Estimates, from a fitted model

Each compound, then its ML-estimated bulk modulus B [GPa]
YbNiGe | 101
V3N2 | 269
Ba3Sr3Ir3N2O22 | 61
ScCoSe2 | 67
Yb1.97Tm0.03O3 | 149
Sr$_{4}$Ti$_{6}$BiClO$_{17}$ | 120
CsNb$_{3}$O$_{2}$ | 97
Te$_{6}$S$_{1.1}$Cl$_{2}$O$_{9.9}$ | 34.9